Crystal  Space group  Case  Method  Remark  Result
BeB2O4  I-4  (213) surface, from the bulk band edges  ML-r²SCAN  -  ionization potential (IP) 8.9 eV
Tl(0001) on ZrSiO<sub>4</sub>(101) (zircon type)  -  -  ML-r2SCAN+rVV10 with HSE06 band edges  -  n-type barrier height 2.7 eV
amorphous W42B23Ta24Si11  -  -  ML-r²SCAN  a learned potential made the glass  ΔE<sub>form</sub> 0.0 eV per atom
dibismuth tritelluride (Bi<sub>2</sub>Te<sub>3</sub>)  #166  (0001) facet  ML-r2SCAN+rVV10  -  ionization potential (IP) 5.6 eV
Sc2ZrN3  Immm  -  ML-r2SCAN+rVV10  -  bulk modulus B<sub>0</sub> 237 GPa
NaAc2SbTe2  P-1  (010) surface  ML-r2SCAN+rVV10  -  surface energy γ 0.6 J/m2
YHSe  P63/mmc  -  ML-r²SCAN  -  average lattice thermal conductivity κ<sub>L</sub> at 300 K without isotope scattering (Boltzmann transport equation, r2SCAN) 19 W m⁻¹ K⁻¹
elemental tin (Sn)  #227  Cu as a dilute alloying solute  ML-r²SCAN  -  solution enthalpy referenced to the pure solute element 1.3 eV
Ti<sub>7</sub>Ga<sub>3</sub>Ge<sub>3</sub>C<sub>9</sub>  #62  -  ML-r2SCAN, quasi-harmonic to first order  -  average linear CTE at 300 K (r2SCAN) 8 ×10⁻⁶ K⁻¹
β-Ga2O3/β-Al1.25In0.5Ga0.25O3 on β-In0.25Ga1.75O3(010)  -  -  an ML model of a dielectric-dependent hybrid + SOC  this method failed a lab check  VBO (β-Ga<sub>2</sub>O<sub>3</sub> relative to β-Al<sub>1.25</sub>In<sub>0.5</sub>Ga<sub>0.25</sub>O<sub>3</sub>) 0.2 eV
trigonal MgBr<sub>2</sub>(0001) grown on cubic ZnGa<sub>2</sub>O<sub>4</sub>(100), fit 2  -  -  ML-r2SCAN+rVV10 with HSE06 band edges  -  VBO (MgBr<sub>2</sub> relative to ZnGa<sub>2</sub>O<sub>4</sub>) 0.8 eV
lanthanum orthotantalate (LaTaO<sub>4</sub>)  #5  -  ML-r2SCANh  without LO-TO splitting  highest Γ-point phonon frequency 847 cm^-1